Machine-learning estimates for real and hypothetical materials (not simulated directly)

ML-HSE06 gives CaBaP4S12 [P-1, no. 2] an estimated bandgap of 3.39 eV.

ML-HSE06 gives Ta2MgHfTe3O17 [Cm, no. 8] an estimated bandgap of 3.74 eV.

ML-HSE06 predicts that Cs4Hg3Zn3Ge2Se12 [C2] has an estimated bandgap of 2.13 eV.

ML-HSE06 gives Cs2Pd3ZrSe6 [Fmmm] an estimated bandgap of 1.87 eV.

ML-GW (G0W0 from r²SCAN) gives Cd2HgMgSe4 [I-42m, no. 121] an estimated bandgap of 1.89 eV.

ML-HSE06 predicts that Al27AsP26 [F-43m, no. 216] has an estimated bandgap of 2.32 eV.

ML-HSE06 predicts that HgCo2F6 [P-31m] has an estimated bandgap of 2.72 eV.

ML-DD-r²SCANH with spin-orbit coupling predicts that Mn2MoP12 [C2/c, no. 15] has an estimated bandgap of 0.47 eV.

ML-HSE06 gives Ge3Be2S5 [P21] an estimated bandgap of 1.87 eV.

ML-HSE06 predicts that KSrSF [Pnma] has an estimated bandgap of 4.08 eV.

ML-HSE06 gives CoTi6Se2 [P-62m, no. 189] an estimated bandgap of 0.00 eV.

ML-HSE06 predicts that Zr24LuYO51 [Pmm2, no. 25] has an estimated bandgap of 4.90 eV.